Estimates for ideal, clean interfaces

[ML-estimated r2SCAN+rVV10] Sm(0001) on a Ti2AlN(0001) substrate: ideal work of separation (W_sep) = 3.2 J/m²
[ML-estimated r2SCAN+rVV10] P63/mmc Be(10-10) on P63/mmc La(0001): ideal work of separation (W_sep) = 2.99 J/m²